Crystal; Symmetry; Theory; Real relative permittivity (n² − k²) at 633 nm
Cd6Ir; Cmmm; ML-r2SCAN; -0.8
Pd2Au13; P-1; ML-r2SCAN; -8.5
CoV2Cr; Pca2_1; ML-r2SCAN; 1.3
Sc5AgSi4; P4/mmm; ML-r2SCAN; 0.0
Sc8AsP3Te3; R-3m; ML-r2SCAN+rVV10; 6.4
AlAuLaN; P4/nmm; ML-r2SCAN; -0.1
AuPt12Sc3; P4/mmm; ML-r2SCAN; 8.5
Y8CuTe4Se3; R-3m; ML-r2SCAN+rVV10; 0.2
RuCo3Y2; P6_3/mmc; ML-r2SCAN; -0.6
Ni2Bi3O7; Cmcm; ML-r2SCAN+U; 5.3
GaZn3Ni4La2; P-4m2; ML-r2SCAN; -7.5
BiCo4Nb; F-43m; ML-r2SCAN; 2.3
Y3Pt2Pd; P4/mmm; ML-r2SCAN; -5.4
Y9Sc15TiMoPtW; R3m; ML-r2SCAN; -1.6
ZrYSc2N4; P2/m; ML-r2SCAN; 2.1
Rh8Ru3Co9; P-4m2; ML-r2SCAN; -18.3